ordered Sr0.5Ca0.5O in I4_1/amd, lithium-for-calcium substitution, at the chemical potential limit most favorable to the defect; ML-r²SCAN with HSE06 band edges (remark: further charges may be stable); formation energy with Fermi level in mid gap 0.0 eV
In0.4375Al0.5625As–AlAs0.6875Sb0.3125 heterointerface, coherently strained to (001)-oriented In0.25Ga0.75As; ML-HSE06+SOC (remark: this method failed a lab check); hole barrier from the first layer into the second -0.2 eV
non-crystalline 71ZnO–18WO3–11SiO2 (mol%); ML-r²SCAN (remark: a learned potential made the glass); static dielectric constant 12
In2ZnGeN4 in I-42m; ML-r²SCAN; shear modulus 73 GPa
RuP4 in P-1, germanium-for-phosphorus substitution; ML-r²SCAN with HSE06 band edges (remark: further charges may be stable); transition level above valence band (0/-1) 0.3 eV
K3Sb in P63/mmc, (0001) surface; ML-r²SCAN+rVV10; ionization energy 2.3 eV
non-crystalline 68ZnO–25GeO2–7ZrO2 (mol%); ML-r²SCAN with HSE06's shift (remark: a learned potential made the glass; this method failed a lab check); estimated Tauc gap 3.1 eV
Ti2AlN(0001)/CuInSe2(101); ML-r²SCAN+rVV10 (remark: this method failed a lab check); work of separation 3.1 J/m²
non-crystalline 73.4SiO2–14.6La2O3–12Ta2O5 (mol%); ML-r²SCAN+rVV10 (remark: a learned potential made the glass); formation energy -3.2 eV/atom
MgCa2As2 in Cmc2_1, lanthanum-for-calcium substitution; ML-DD-RSH-CAM (remark: further charges may be stable); transition level above valence band (+1/0) 2.1 eV
K4IrCuSn9 in P2/m; ML-r²SCAN+rVV10; estimated band gap 0.5 eV
Bi2Te3(0001) grown on AgInS2(101); ML-r²SCAN+rVV10 with HSE06 band edges; valence offset (film less substrate) 0.3 eV
Y3Ge4 in Cmcm; ML-r²SCAN; formation energy -0.8 eV/atom
Ni4Ta9Y2As3P4 in P3m1; ML-r²SCAN; plasma frequency 1.9 eV
Fr6Sc3Ag7I20Br2 in P312; ML-r²SCAN+rVV10; mean electron effective mass 4 m_e
CaRbPS4 in P2_1/m; ML-LDA; formation energy -1.3 eV/atom